# Output of a DFT surrogate for known or invented materials (not calculations)

According to ML-r²SCAN+rVV10 with HSE06 band edges, a monoclinic Cu₂GeS₃(010)/cubic GaAs(110) heterostructure has a band offset VBM(Cu₂GeS₃) − VBM(GaAs) of -0.04 eV. According to ML-r²SCAN+rVV10 with HSE06 band edges, a cubic CdTe(110)/cubic GaP(100) heterostructure has a band offset VBM(CdTe) − VBM(GaP) of 0.03 eV. According to ML-r²SCAN+rVV10 with HSE06 band edges, Pnma CaTiO3(100) on F-43m InP(110) has a band offset VBM(CaTiO₃) − VBM(InP) of -3.07 eV. According to ML-r²SCAN+rVV10 with HSE06 band edges, a cubic OsSi(110)/kesterite-type Cu₂ZnSnS₄(001) heterostructure, lattice match 2 has a band offset VBM(OsSi) − VBM(Cu₂ZnSnS₄) of 0.69 eV. According to ML-r²SCAN+rVV10 with HSE06 band edges, a tetragonal ZnSnAs₂(101)/trigonal SiO₂(101̄0) heterostructure has a band offset VBM(ZnSnAs₂) − VBM(SiO₂) of 3.89 eV. At the ML-r²SCAN+rVV10 with HSE06 band edges level, a rhombohedral RbLuO₂(0001)/trigonal MgCl₂(0001) heterostructure shows a band offset VBM(RbLuO₂) − VBM(MgCl₂) of 6.09 eV. At the ML-r²SCAN+rVV10 with HSE06 band edges level, a tetragonal AgGaSe₂(110)/cubic CuI(110) heterostructure shows a band offset VBM(AgGaSe₂) − VBM(CuI) of -0.35 eV. At the ML-r²SCAN+rVV10 with HSE06 band edges level, a cubic NaCl(100)/monoclinic SrSiO₃(111̄) heterostructure shows a band offset VBM(NaCl) − VBM(SrSiO₃) of 0.11 eV. According to ML-r²SCAN+rVV10 with HSE06 band edges, a tetragonal BaSrTi₂O₆(110) [perovskite (100)]/tetragonal SrCu₂O₂(100) heterostructure has a band offset VBM(BaSrTi₂O₆) − VBM(SrCu₂O₂) of -1.21 eV. According to ML-r²SCAN+rVV10 with HSE06 band edges, a cubic K₂Se(111)/monoclinic Al₂O₃(100) heterostructure has a band offset VBM(K₂Se) − VBM(Al₂O₃) of 3.34 eV. At the ML-r²SCAN+rVV10 with HSE06 band edges level, a trigonal CaMg₂Bi₂(0001)/orthorhombic SrCaSn(001) heterostructure shows a band offset VBM(CaMg₂Bi₂) − VBM(SrCaSn) of -0.05 eV. According to ML-r²SCAN+rVV10 with HSE06 band edges, a monoclinic Gd₃BiO₃(100)/cubic BAs(110) heterostructure (remark: 4f levels left out) has a band offset VBM(Gd₃BiO₃) − VBM(BAs) of 1.04 eV. At the ML-r²SCAN+rVV10 with HSE06 band edges level, a cubic PbSe(110)/t-HfO₂(001) heterostructure shows a band offset VBM(PbSe) − VBM(HfO₂) of 3.70 eV. At the ML-r²SCAN+rVV10 with HSE06 band edges level, a hexagonal WSe₂(0001)/cubic GaSb(110) heterostructure shows a band offset VBM(WSe₂) − VBM(GaSb) of -0.51 eV. According to ML-r²SCAN+rVV10 with HSE06 band edges, R3m GeTe(11-20) on Fm-3m NaCl(110) has a band offset VBM(GeTe) − VBM(NaCl) of 3.45 eV. At the ML-r²SCAN+rVV10 with HSE06 band edges level, Fm-3m MgO(100) on F-43m InSb(110) shows a band offset VBM(MgO) − VBM(InSb) of -1.99 eV. According to ML-r²SCAN+rVV10 with HSE06 band edges, Fm-3m RbBr(100) on Pbca HfO2(001) has a band offset VBM(RbBr) − VBM(HfO₂) of 0.90 eV. According to ML-r²SCAN+rVV10 with HSE06 band edges, I-42d CdSiAs2(110) on Fm-3m Cs2ZrCl6(100) has a band offset VBM(CdSiAs₂) − VBM(Cs₂ZrCl₆) of 2.06 eV. At the ML-r²SCAN+rVV10 with HSE06 band edges level, a hexagonal MoS₂(0001)/zircon-type ZrSiO₄(110) heterostructure shows a band offset VBM(MoS₂) − VBM(ZrSiO₄) of 3.76 eV. According to ML-r²SCAN+rVV10 with HSE06 band edges, a cubic Tl₂PtCl₆(111)/hexagonal MoS₂(0001) heterostructure has a band offset VBM(Tl₂PtCl₆) − VBM(MoS₂) of -1.66 eV. According to ML-r²SCAN+rVV10 with HSE06 band edges, a chalcopyrite MgGeP₂(110)/cubic PbSe(100) heterostructure has a band offset VBM(MgGeP₂) − VBM(PbSe) of -0.57 eV. According to ML-r²SCAN+rVV10 with HSE06 band edges, I41/amd TiO2(112) on P4/nmm AgLaOS(001) has a band offset VBM(TiO₂) − VBM(AgLaOS) of -3.16 eV. At the ML-r²SCAN+rVV10 with HSE06 band edges level, a hexagonal CaIn₂P₂(0001)/4H-CdBr₂(0001) heterostructure shows a band offset VBM(CaIn₂P₂) − VBM(CdBr₂) of 3.47 eV. At the ML-r²SCAN+rVV10 with HSE06 band edges level, Pmn21 Cu2ZnSiS4(010) on P42/mnm ZnF2(100) shows a band offset VBM(Cu₂ZnSiS₄) − VBM(ZnF₂) of 4.27 eV.